Surrogate-model predictions

P6_3/mmc BN (0001) covered by Fd-3m LaNi2 (100) by ML-r²SCAN+rVV10 (remark: this method failed a lab check: work of separation) => work of separation 0.6 J/m²
Im-3m V (110) covered by P4_2/mnm CrO2 (110) by ML-r²SCAN+rVV10 => work of separation 4.41 J/m²